Predictions of a model fitted to DFT for possibly hypothetical materials.

With ML-DFT (r2SCAN), we obtain for La2MgHfO6 [P21/c] a low-frequency dielectric constant of 26.3.

With ML-DFT (r2SCAN), we obtain for LiAsO3 [R-3] a low-frequency dielectric constant of 9.5.

With ML-DFT (r2SCAN), we obtain for GdF3 [Pnma] a low-frequency dielectric constant of 10.9.

With ML-DFT (r2SCAN), we obtain for BaNpPbF₇ [P6₃/m, No. 176] a low-frequency dielectric constant of 15.5.

With ML-r2SCAN+U and HSE06, we obtain for LiVCr₂F₁₃ [C2/c, No. 15] a low-frequency dielectric constant of 6.7.

With ML-r2SCAN+U, with HSE06's ε∞, we obtain for SrO₃ [Imm2, No. 44] a low-frequency dielectric constant of 8.5.

Calculations on BaMg₂Cd₂Te₅ [P4̄m2, No. 115] with ML-r2SCAN and r2SCAN+rVV10 yield a low-frequency dielectric constant of 10.6.

With ML-r2SCANh, we obtain for Y16Hf15SiO56 [R-3m] a low-frequency dielectric constant of 23.9.

Calculations on RbPbIO₆ [P6₃22, No. 182] with ML-DFT (r2SCAN) yield a low-frequency dielectric constant of 7.6.

Calculations on CaVTeO₆ [P312, No. 149] with ML-r2SCAN and HSE06 yield a low-frequency dielectric constant of 13.4.

With ML-r2SCAN+rVV10, we obtain for ordered Sb₂Se₀.₅S₂.₅ [Pmn2₁, No. 31] a low-frequency dielectric constant of 81.

With ML-DFT (r2SCAN), we obtain for MnSiN₂ [Pna2₁, No. 33] a low-frequency dielectric constant of 10.4.

Calculations on Cs₄Al₄SbP₆ [P1, No. 1] with ML-r2SCAN and r2SCAN+rVV10 yield a low-frequency dielectric constant of 10.5.

Calculations on Ca₅ZnO₆ [P4/mmm, No. 123] with ML-DFT (r2SCAN) yield a low-frequency dielectric constant of 33.1.

With ML-r2SCAN+U and HSE06, we obtain for Si₂MnTaO₆ [I4/mmm, No. 139] a low-frequency dielectric constant of 11.2.

Calculations on Rb₃Bi [Fm3̄m, No. 225] with ML-r2SCAN and r2SCAN+rVV10 yield a low-frequency dielectric constant of 16.8.

Calculations on NbRe₅Te₆S₂ [C2/c, No. 15] with ML-r2SCAN and r2SCAN+rVV10 yield a low-frequency dielectric constant of 15.3.

Calculations on Bi2Ga4O9 [Pbam] with ML-hybrid DFT (HSE06) yield a low-frequency dielectric constant of 14.7.

With ML-hybrid DFT (HSE06), we obtain for CaCe(BO₃)₂ [Pmc2₁, No. 26] a low-frequency dielectric constant of 15.0.

Calculations on CsNbWO₆ [Cc, No. 9] with ML-PBE0 yield a low-frequency dielectric constant of 37.4.

Calculations on BaAl₄O₇ [Pmn2₁, No. 31] with ML-DFT (r2SCAN) yield a low-frequency dielectric constant of 11.2.

With ML-DFT (r2SCAN), we obtain for Tb₂O₂Po [I4/mmm, No. 139] a low-frequency dielectric constant of 24.4.

With ML-r2SCAN and HSE06, we obtain for Cs₂Cu₃ZrF₁₂ [Cmce, No. 64] a low-frequency dielectric constant of 8.5.

With ML-r2SCAN and r2SCAN+rVV10, we obtain for AgGa₅O₈ [P4̄2m, No. 111] a low-frequency dielectric constant of 10.3.

Calculations on Mg₃Al₄C₄S [P6₃/mmc, No. 194] with ML-DFT (r2SCAN) yield a low-frequency dielectric constant of 21.5.

With ML-DFT (r2SCAN), we obtain for Ca4BiO(BO3)3 [P63mc] a low-frequency dielectric constant of 12.2.

With ML-DFT (r2SCAN), we obtain for BaPrSmSnO₈ [P3₁, No. 144] a low-frequency dielectric constant of 14.2.

Calculations on CaSrTe2 [R-3m] with ML-r2SCAN+rVV10 yield a low-frequency dielectric constant of 10.8.

Calculations on Ni₇(TeO₃)₆Cl₂ [R3̄, No. 148] with ML-r2SCAN+U and HSE06 yield a low-frequency dielectric constant of 8.2.

With ML-DFT (r2SCAN), we obtain for Ba₃Fe₂O₅Se [P4/mmm, No. 123] a low-frequency dielectric constant of 23.7.

Calculations on BeInSi₂AgAs₆ [Cm, No. 8] with ML-r2SCANh yield a low-frequency dielectric constant of 13.3.

Calculations on Ba2CuF7 [C2/m] with ML-r2SCAN+U and HSE06 yield a low-frequency dielectric constant of 9.4.